| Crystal | Space group | Functional | Result |
|---|---|---|---|
| Ba₂Pr₂Ni₄AuO(111) slab | #65 | ML-DFT (r2SCAN) | WF 2.57 eV |
| HgP₂ | #96 | ML-GW (G0W0 from r2SCAN) | predicted electronic band gap 1.84 eV |
| Ir₃Zn₁₉W₂P₁₂ | #111 | ML-DFT (r2SCAN) | elastic shear modulus 48.4 GPa |
| Li₂MgCdP₂ | #115 | ML-hybrid DFT (HSE06) | predicted electronic band gap 2.06 eV |